# Estimates from a network trained on simulations for materials that may not exist

Calculations on niobia (No. 109) with ML-r²SCAN yield a m_h* of 2.54 mₑ.
With ML-r2SCAN+U+rVV10, we obtain for Be2MnCl6 (C2/c) a m_h* of 10.6 mₑ.
Calculations on C9H10Br3NO (P-1) with ML-r2SCAN+rVV10 yield a m_h* of 6.3 mₑ.
With ML-r2SCAN+U, we obtain for magnesium aluminum vanadium oxide (Mg30AlVO32) (No. 123) a m_h* of 16.4 mₑ.
With ML-r2SCAN+U, we obtain for O28 Si1 Ti7 V8 (No. 1) a m_h* of 18.4 mₑ.
Calculations on titanium niobium oxide (Ti2NbO5) (No. 29) with ML-r2SCAN+U yield a m_h* of 4.8 mₑ.
With ML-r2SCAN+rVV10, we obtain for francium lithium thallium bromide (FrLi2TlBr6) (No. 8) a m_h* of 2.51 mₑ.
Calculations on Ce1 Lu2 O3 S1 Se2 (No. 12) with ML-r2SCAN+rVV10 yield a m_h* of 0.90 mₑ.
With ML-r2SCAN+rVV10, we obtain for C15H12BrF2As3O3 (No. 2) a m_h* of 8.7 mₑ.
Calculations on Zn2B3V(PO4)6 (P1) with ML-r2SCAN+U yield a m_h* of 15.9 mₑ.
Calculations on Br1 Cl5 Mo2 O2 (No. 8) with ML-r2SCAN+U yield a m_h* of 6.4 mₑ.
Calculations on Bi1 O8 P2 Sb1 (No. 6) with ML-r2SCAN+rVV10 yield a m_h* of 2.05 mₑ.
Calculations on barium magnesium zirconium nitride (Ba5Mg5Zr4N12) (No. 2) with ML-r²SCAN yield a m_h* of 2.99 mₑ.
Calculations on calcium lanthanum indium selenide (CaLa2In2Se7) (No. 174) with ML-r2SCAN+rVV10 yield a m_h* of 0.96 mₑ.
With ML-r2SCAN+rVV10, we obtain for C12H13KO9 (No. 2) a m_h* of 13.3 mₑ.
Calculations on CsPSe2 (Pbca) with ML-r2SCAN+rVV10 yield a m_h* of 2.08 mₑ.